Estimates, from a fitted model

Columns: ML-estimated formation enthalpy [eV per atom]; ML-estimated highest zone-centre phonon frequency [cm⁻¹]
GaK$_{3}$As$_{2}$ = -0.58 270
S$_{4}$Br$_{9}$ = -0.15 410
IrNaNS = -0.37 710
H$_{2}$Si = 0.06 2500
Ni$_{4}$TaGd = -0.36 310
Ge4Se5 (P-3m1) = -0.27 250
Fe$_{3}$Li$_{5}$F$_{14}$ = -2.85 650
TePb$_{2}$ = -0.21 96
V$_{2}$Ho = 0.01 270
CRb = 0.00 1800
Cr$_{2}$GeO$_{5}$ = -2.23 810
Y$_{2}$SrS$_{4}$ = -2.44 330
nickel metaphosphate = -2.20 1300
Fe$_{2}$C$_{3}$ = 0.18 1000
Na$_{2}$I$_{4}$Pb = -1.04 140
Ta$_{2}$Mg$_{2}$O$_{7}$ = -3.09 930